Compound, Symmetry, Method, Remark, Result
Zn0.89In0.08Sn0.03O1.07 glass, -, ML-r²SCAN+rVV10, a learned potential made the glass, density 5.73 g/cm³
Co5SiB2(102) surface, "I4/mcm, no. 140", ML-r2SCAN meta-GGA, -, surface energy 2.39 J/m²
Cs2Pd3Se4, "Fddd, no. 70", ML-r²SCAN and r²SCAN+rVV10, -, static permittivity 9.6
TcTe2 homobilayer, -, ML-r²SCAN+rVV10, this method failed a lab check, work of separation 0.329 J/m²
Ca2Mn4Zn2As(100) surface, "I-4m2, no. 119", ML-r2SCAN meta-GGA, -, surface energy 1.07 J/m²
Ca2AsF, "R-3m, no. 166", ML-r²SCAN and r²SCAN+rVV10, -, electronic permittivity 5.73
Ti2GaN(0001) [P63/mmc]/Sr2SnS4(010) [Ama2], -, ML-r²SCAN+rVV10, this method failed a lab check, work of separation 2.81 J/m²
amorphous N36Hf51B13 at 2.854 g/cm³, -, ML-r²SCAN+rVV10, a learned potential made the glass, Young's modulus 261 GPa